A machine-learned model estimated all of the following values to approximate the stated functional; they are not calculations or measurements. Some random noise has been added.

The interfacial work of separation obtained with ML-DFT-r2SCAN for the interface between Au(001) and rock salt-structured VC(001) containing Cl at an areal density of 7.4 nm^-2 (remark: not checked against measurements) is 0.62 J m-2.
Within the ML-r2SCAN+rVV10 approximation, the work of adhesion (energy per area to part the interface into relaxed surfaces, leaving the impurity where the energy is lower) for Cu3Au(111) bonded to CrB-structured VB(101) with C at a dose of 5.9e14 cm^-2 in between (remark: this method has passed no lab check, and failed one on pairs that react) takes the value about 2.66 J m-2.
The short answer is that the ML-DFT-r2SCAN separation energy per unit area (after relaxation, impurity kept on the side that minimizes the energy) for the Pd(111)-on-anti-CdI2-structured Ta2C(01-12) interface carrying Zr at a dose of 6.6e14 cm^-2 (remark: not checked against measurements) is about 3.1 J m-2.
With ML-DFT-r2SCAN, the relaxed interfacial work of separation for the Cu(111)/ilmenite-structured ZnTiO3(0001) stack with 0.62 ML of Mn between the layers (remark: not checked against measurements) is about 2.0 J m-2.
As for Ga2O3(100) (β-gallia type) covered first with Cr at 8.5 atoms per nm² and then with Os(0001) (remark: not checked against measurements), the relaxed interfacial work of separation with ML-DFT-r2SCAN comes out at 1.99 J m-2.
Estimated relaxed work of separation (impurity left on the energetically preferred surface) for the Pt(001)/antifluorite-structured Li2O(110) stack with H at 7.9 atoms per nm² between the layers (remark: not checked against measurements) (ML-DFT-r2SCAN): 1.0 J m-2.
We consider ZrO2(001) (baddeleyite type) coated with Ir(111), with 8.7 B atoms per square nanometre at the boundary (remark: this method failed a lab check: a work of adhesion's change between two substrates), for which the ML-r2SCAN+rVV10 film-substrate work of separation (including relaxation, with the impurity remaining on the surface where it is more stable) is 2.4 J m-2.
The interfacial work of separation (both surfaces relaxed, impurity retained by the one that binds it more strongly) that ML-DFT-r2SCAN assigns to a film of RuAl(110) on WC-terminated ζ-Fe2N-structured W2C(110) with a sheet density of 2.5e14 F atoms per cm² at the interface (remark: not checked against measurements) is 2.9 J m-2.
For reference, the ML-DFT-r2SCAN relaxed work of separation (cost per unit area of detaching the film, with the impurity on the more favourable face) for the Na(110)/ruthenium diboride-structured OsB2(110) interface after the addition of 10.7 atoms/nm² of Si (remark: not checked against measurements) is 1.17 J m-2.
In this work, the interfacial work of separation (both surfaces relaxed, impurity retained by the one that binds it more strongly) for Al(001) in contact with Al2O3(0001) (corundum type) across an interface containing 7.2 atoms/nm² of Ti (remark: this method failed a lab check: a work of adhesion's change between two substrates) at the ML-r2SCAN+rVV10 level is 1.82 J m-2.
Going by ML-DFT-r2SCAN, the work of separation (relaxed separated slabs minus the joined interface, per unit area, with the impurity on its preferred side) for MnP-structured NiGe(011) covered first with H at a dose of 6.5e14 cm^-2 and then with Fe(110) (remark: not checked against measurements) should be about 2.5 J m-2.
Note on the Fe(110)/BaO-terminated cubic perovskite-structured BaTiO3(001) interface after the addition of 9.5e14 Cl atoms per square centimetre (remark: not checked against measurements): relaxed adhesion energy (work per area to split the interface, minimized over which surface keeps the impurity) with ML-DFT-r2SCAN is about 0.2 J m-2.
The ML-DFT-r2SCAN value of the relaxed work of separation (cost per unit area of detaching the film, with the impurity on the more favourable face) for the Au(001)/CrB-structured TaB(101) boundary decorated with C at 8.9 atoms per nm² (remark: not checked against measurements) is about 1.4 J m-2.
For reference, the ML-DFT-r2SCAN interfacial work of separation (both surfaces relaxed, impurity retained by the one that binds it more strongly) for the Cr(110)/rock salt-structured NaF(001) interface with 3.2e14 H atoms per square centimetre (remark: not checked against measurements) is about 0.0 J m-2.
